Estimates for ideal, clean interfaces

| Compound | Method | Work of separation [J/m²] |
|---|---|---|
| WN(10-12) covered by LaB6(111) | ML-r2SCAN+rVV10 | 2.95 |